Output of a DFT surrogate for possibly hypothetical materials (not calculations).

Within ML-r2SCAN+rVV10, Os(0001) on LaB6(111) (calcium hexaboride structure) (remark: this method failed a lab check) is found to have a work of separation of 3.0 J/m².

Within ML-r²SCAN, CHfLa₆ (P4/mmm, #123) is found to have a plasma frequency of 2.8 eV.

orthorhombic BaI₂(100) grown on monoclinic BiSe₂(100) was studied in ML-r2SCAN+rVV10 with HSE06 band edges, where its valence offset (film less substrate) equals -1.0 eV.

Within ML-r2SCAN+rVV10, Be₄₂Bi₂₂MoO₁₁(001) surface (P4/nmm, #129) is found to have a surface energy of 0.3 J/m².

Within ML-r2SCAN+rVV10 with HSE06 band edges, the point defect V_Ge in Li₂GeTe₃ (Cmc2₁, #36) (remark: further charges may be stable) is found to have a transition level above valence band (+1/0) of 0.3 eV.

C₆H₁₄N₈O₄ (P2₁/c, #14) was studied in ML-r2SCAN+rVV10, where its mean electron effective mass equals 6 electron masses.

Zr₂Ni₃Cu₂ (C2/m, #12) was studied in ML-r²SCAN, where its formation energy equals -0.3 eV per atom.

Within ML-r²SCAN, amorphous SiO₂/HfO₂ with a mixed-oxide dipole layer (75% Lu, 25% Yb) (remark: a learned potential made the glass; this method failed a lab check; the HfO2 is largely crystalline) is found to have a threshold shift of -0.26 V.

a-SnO₂-ZnO-GeO₂-In₂O₃ (molar ratio 33.7:31.6:29.5:5.3) was studied in ML-r²SCAN (remark: a learned potential made the glass), where its static dielectric constant equals 13.

Within ML-r²SCAN, CsLuF4 (P21/c) (remark: without LO-TO splitting) is found to have a highest zone-center phonon frequency of 516 cm⁻¹.

Ba₃NAt₃ (C2/m, #12) was studied in ML-r2SCAN+rVV10, where its formation energy equals -1.6 eV per atom.

Within ML-r2SCAN with HSE06 band edges, the point defect Hᵢ in In₆TeO₁₂ (R3̄, #148) (defect formation energy minimized over growth conditions) (remark: further charges may be stable) is found to have a formation energy with Fermi level in mid gap of -0.4 eV.